According to ML-r2SCAN+rVV10, Ta–Y–O glass (22.4 at.% Ta, 8.7 at.% Y and 68.9 at.% O) (remark: a learned potential made the glass) has a modulus of elasticity in tension of 97 GPa. According to ML-r2SCAN+rVV10, AlSiSe glass (atomic ratio Al:Si:Se = 7:24:69) (remark: a learned potential made the glass) has a modulus of elasticity in tension of 14 GPa. According to ML-r2SCAN+rVV10, Si–Ca–O–N glass (27.8 at.% Si, 13.1 at.% Ca, 39.6 at.% O and 19.5 at.% N) (remark: a learned potential made the glass) has a modulus of elasticity in tension of 102 GPa. According to ML-r2SCAN, SrMo glass (atomic ratio Sr:Mo = 52:48) (remark: a learned potential made the glass; the modulus is about 15% above a fully relaxed glass's) has a modulus of elasticity in tension of 26 GPa.